These calculated values have been blurred a little, so none is exact

- Si in Fd-3m, Sb migration by the vacancy mechanism, diamond-cubic, on Si's site, paired with a vacancy of Si, charge -1: approximate HSE06 migration barrier (in all three dimensions) 1.2 eV
- GeO2 in P42/mnm, La migration by the interstitial mechanism, rutile, charge +3: approximate r2SCAN (remark: r2SCAN's barrier changed by -0.31 eV from the smaller supercell to the larger, so it may not be converged in the cell's size; In r2SCAN a form with the displaced host atom further from the guest, or the host further rearranged, lies up to 0.1 eV below the lowest compact form) migration barrier (in all three dimensions) 3.13 eV